Approximate values from a learned model.

V(110) on B-ended NbB2(0001) (aluminium diboride structure) was studied in ML-r²SCAN+rVV10 (remark: this method failed a lab check), where its W_ad (capped at 2γ_metal) equals 5.8 J/m².
Within ML-r²SCAN+rVV10, Al3Sc(111)/LiCl(001) (remark: this method failed a lab check) is found to have a W_ad (capped at 2γ_metal) of 0.291 J/m².
Pt3Sn(111) on YVO4(100) (zircon structure) was studied in ML-r²SCAN+rVV10 (remark: this method failed a lab check), where its W_ad (capped at 2γ_metal) equals 0.68 J/m².
Ir(001)/LiF(110) was studied in ML-r²SCAN+rVV10 (remark: this method failed a lab check), where its W_ad (capped at 2γ_metal) equals 0.68 J/m².
Bi(0001) on OsO2(101) (rutile structure) was studied in ML-r²SCAN+rVV10 (remark: this method failed a lab check), where its W_ad (capped at 2γ_metal) equals 0.60 J/m².
Within ML-r²SCAN+rVV10, Pt(001)/WC-terminated W2C(110) (remark: this method failed a lab check) is found to have a W_ad (capped at 2γ_metal) of 4.78 J/m².
Within ML-r²SCAN+rVV10, Tl(0001)/Ta3N5(110) (remark: this method failed a lab check) is found to have a W_ad (capped at 2γ_metal) of 0.73 J/m².
Within ML-r²SCAN+rVV10, Pt(111)/RuB2(210) (remark: this method failed a lab check) is found to have a W_ad (capped at 2γ_metal) of 3.90 J/m².
Within ML-r²SCAN+rVV10, Ba(110)/PbF2(111) (remark: this method failed a lab check) is found to have a W_ad (capped at 2γ_metal) of 0.70 J/m².
Ir(001) on TaC(001) (rock salt structure) was studied in ML-r²SCAN+rVV10 (remark: this method failed a lab check), where its W_ad (capped at 2γ_metal) equals 4.17 J/m².
Co(0001)/TaSi2(10−11) was studied in ML-r²SCAN+rVV10 (remark: this method failed a lab check), where its W_ad (capped at 2γ_metal) equals 3.91 J/m².
Ag(001)/Nb2O5(100) was studied in ML-r²SCAN+rVV10 (remark: this method failed a lab check), where its W_ad (capped at 2γ_metal) equals 0.71 J/m².
Ag(001)/KMgF3(110) was studied in ML-r²SCAN+rVV10 (remark: this method failed a lab check), where its W_ad (capped at 2γ_metal) equals 0.454 J/m².
Nb(110) on HfGeO4(112) (scheelite structure) was studied in ML-r²SCAN+rVV10 (remark: this method failed a lab check), where its W_ad (capped at 2γ_metal) equals 2.85 J/m².
Within ML-r²SCAN+rVV10, Ca(111)/Y2Si2O7(110) (remark: this method failed a lab check) is found to have a W_ad (capped at 2γ_metal) of 0.97 J/m².
Within ML-r²SCAN+rVV10, Cu(001)/Mo-terminated MoB2(0001) (remark: this method failed a lab check) is found to have a W_ad (capped at 2γ_metal) of 4.04 J/m².
Bi(0001)/Pd-terminated PdCoO2(0001) was studied in ML-r²SCAN+rVV10 (remark: this method failed a lab check), where its W_ad (capped at 2γ_metal) equals 0.65 J/m².
Within ML-r²SCAN+rVV10, Bi(0001)/Mg-terminated MgB2(0001) (remark: this method failed a lab check) is found to have a W_ad (capped at 2γ_metal) of 0.59 J/m².
Pt3Sn(111) on BaO-ended BaSnO3(001) (cubic perovskite structure) was studied in ML-r²SCAN+rVV10 (remark: this method failed a lab check), where its W_ad (capped at 2γ_metal) equals 0.86 J/m².
Pb(001)/BAs(110) was studied in ML-r²SCAN+rVV10 (remark: this method failed a lab check), where its W_ad (capped at 2γ_metal) equals 0.76 J/m².
Zr(0001)/Hf-terminated SrHfO3(101) was studied in ML-r²SCAN+rVV10 (remark: this method failed a lab check), where its W_ad (capped at 2γ_metal) equals 2.10 J/m².
Within ML-r²SCAN+rVV10, Ag(001)/GaN(10−10) (remark: this method failed a lab check) is found to have a W_ad (capped at 2γ_metal) of 1.38 J/m².
Within ML-r²SCAN+rVV10, Ru(0001)/LiYF4(112) (remark: this method failed a lab check) is found to have a W_ad (capped at 2γ_metal) of 0.61 J/m².
Within ML-r²SCAN+rVV10, Au(111) on Ga-ended Ti2GaC(0001) (211 MAX structure) (remark: this method failed a lab check) is found to have a W_ad (capped at 2γ_metal) of 2.45 J/m².
Within ML-r²SCAN+rVV10, Re(0001) on YVO4(110) (zircon structure) (remark: this method failed a lab check) is found to have a W_ad (capped at 2γ_metal) of 1.19 J/m².
Within ML-r²SCAN+rVV10, Ta(110)/YOF(0001) (remark: this method failed a lab check) is found to have a W_ad (capped at 2γ_metal) of 0.62 J/m².
Within ML-r²SCAN+rVV10, CuPd(110)/Ta2C(0001) (remark: this method failed a lab check) is found to have a W_ad (capped at 2γ_metal) of 3.88 J/m².
Cr(110)/B-terminated MoB2(0001) was studied in ML-r²SCAN+rVV10 (remark: this method failed a lab check), where its W_ad (capped at 2γ_metal) equals 4.57 J/m².
CoAl(110) on Ga2O3(100) (β-gallia structure) was studied in ML-r²SCAN+rVV10 (remark: this method failed a lab check), where its W_ad (capped at 2γ_metal) equals 0.95 J/m².
Within ML-r²SCAN+rVV10, In(101) on Ta3N5(110) (pseudobrookite structure) (remark: this method failed a lab check) is found to have a W_ad (capped at 2γ_metal) of 0.84 J/m².
Within ML-r²SCAN+rVV10, CuZn(110)/Y2Si2O7(110) (remark: this method failed a lab check) is found to have a W_ad (capped at 2γ_metal) of 0.77 J/m².
CuZn(110) on KCl(110) (rock salt structure) was studied in ML-r²SCAN+rVV10 (remark: this method failed a lab check), where its W_ad (capped at 2γ_metal) equals 0.362 J/m².